According to ML-HSE06, substitutional C on the Sb site (C_Sb) in Bi3O7Sb (P-1) (remark: further charges may be stable) has a transition level above valence band (0/-1) of 0.7 eV.
According to ML-r²SCAN+rVV10, CuNaNbS4Tl (P-42m) has a predicted band gap of 2.0 eV.
According to ML-r²SCAN+U+rVV10, FeNi2O6Sn (R3) has a plasma frequency of 1.4 eV.
At the ML-r²SCAN level, Co2In3 (P-3m1) shows a resistivity at 300 K of 22 μΩ cm.